Machine-learning estimates, not calculations

Q: What does surrogate r2SCAN+rVV10 give for P63mc ZnO(10-10) on P2/c Lu2WO6(001)?
A: The separation work is 2.1 J m⁻².

Task: estimate the surrogate r2SCAN+rVV10 result for the TiN (001)–GaN (11−20) interface (remark: this method failed its lab check).
Answer: ideal work of separation (W_sep) 1.2 J m⁻²

Task: estimate the surrogate r2SCAN+rVV10 result for P42/mnm IrO2(100) on P6/mmm NbAu2(10-10).
Answer: separation work 5.4 J m⁻²

Task: estimate the surrogate r2SCAN+rVV10 result for cubic LaPd3 (111) on top of hexagonal BN (0001) (remark: this method failed a lab check: work of separation).
Answer: separation work 0.6 J m⁻²

Q: What does surrogate r2SCAN+rVV10 give for MoSi2-type TaNi2 (001) on top of hexagonal C (0001)?
A: The separation work is 1 J m⁻².

Task: estimate the surrogate r2SCAN+rVV10 result for cubic CaTe (100) on top of cubic Rb2PtCl6 (100).
Answer: separation work 0.2 J m⁻²

Task: estimate the surrogate r2SCAN+rVV10 result for α-Al (111) on top of orthorhombic Ag2BaSnS4 (100) (remark: this method failed a lab check: work of separation).
Answer: separation work 0.9 J m⁻²

Task: estimate the surrogate r2SCAN+rVV10 result for fluorite-type PrH2 (111) on top of cubic CaO (100) (remark: this method failed a lab check: work of separation).
Answer: separation work 0.6 J m⁻²

Task: estimate the surrogate r2SCAN+rVV10 result for the Mo (110)–Al-terminated AlB2 (0001) interface (remark: this method has passed no lab check, and failed one on pairs that react).
Answer: ideal work of separation (W_sep) 4.7 J m⁻²

Task: estimate the surrogate r2SCAN+rVV10 result for hexagonal Re (10-10) on top of L12 ThRh3 (100).
Answer: separation work 5.1 J m⁻²

Task: estimate the surrogate r2SCAN+rVV10 result for hexagonal LiPd (10-10) on top of rhombohedral AlF3 (0001) (remark: this method failed a lab check: work of separation).
Answer: separation work 1.4 J m⁻²

Task: estimate the surrogate r2SCAN+rVV10 result for cubic ZrRh3 (111) on top of rhombohedral AgScO2 (0001) (remark: this method failed a lab check: work of separation).
Answer: separation work 2 J m⁻²

Task: estimate the surrogate r2SCAN+rVV10 result for trigonal SrMg2As2 (0001) on top of rhombohedral KLaO2 (10-14).
Answer: separation work 0.9 J m⁻²

Task: estimate the surrogate r2SCAN+rVV10 result for bcc Mo (110) on top of NaCl-type ThGe (100).
Answer: separation work 3.2 J m⁻²

Q: What does surrogate r2SCAN+rVV10 give for P21/m HfTe3(001) on Fd-3m ZnGa2O4(100) (remark: this method failed a lab check: work of separation)?
A: The separation work is 0.3 J m⁻².

Task: estimate the surrogate r2SCAN+rVV10 result for Pnma PbBr2(100) on P63/mmc InSe(0001).
Answer: separation work 0.1 J m⁻²

Task: estimate the surrogate r2SCAN+rVV10 result for orthorhombic MoP2 (010) on top of hexagonal Pt2Si3 (0001).
Answer: separation work 1.6 J m⁻²

Task: estimate the surrogate r2SCAN+rVV10 result for rhombohedral ZnSnF6 (01-12) on top of orthorhombic AlGaN2 (100) [wurtzite (11-20)].
Answer: separation work 2.5 J m⁻²

Q: What does surrogate r2SCAN+rVV10 give for WC-type MoP (10-11) on top of cubic Yb (110)?
A: The separation work is 2.4 J m⁻².

Task: estimate the surrogate r2SCAN+rVV10 result for B2 TiRe (110) on top of rhombohedral KLaTe2 (0001) (remark: this method failed a lab check: work of separation).
Answer: separation work 0.4 J m⁻²

Q: What does surrogate r2SCAN+rVV10 give for tetragonal Y2BiO2 (101) on top of L21 Co2FeAl (110)?
A: The separation work is 1.6 J m⁻².

Task: estimate the surrogate r2SCAN+rVV10 result for P63/mmc Ti3Al(0001) on R-3m SrCN2(01-12) (remark: this method failed a lab check: work of separation).
Answer: separation work 1.3 J m⁻²

Q: What does surrogate r2SCAN+rVV10 give for bcc Li (111) on top of hexagonal MoSe2 (0001) (remark: this method failed a lab check: work of separation)?
A: The separation work is 0.9 J m⁻².

Q: What does surrogate r2SCAN+rVV10 give for scheelite-type SrZnF4 (112) on top of tetragonal SrWO4 (112)?
A: The separation work is 1.2 J m⁻².